Surrogate-model predictions

formula & case & method & remark & result \\
\hline
h-BN & complex of As replacing a N atom and Ga at a N site & ML-HSE06 & shallow levels aren't counted & -1/-2 level below the conduction band minimum 0.78 eV \\
4H-SiC & single C interstitial as a nearest neighbour of one Na atom in an interstitial position & surrogate HSE06 & shallow levels aren't counted & ε(0/-1) measured down from the conduction band edge 1.03 eV \\
theta-Al₂O₃ & vanadium in an interstitial position complexed with an Al vacancy defect & ML-predicted HSE06 hybrid DFT & shallow levels aren't counted & (0/1+) defect level below the bottom of the conduction band 5.84 eV \\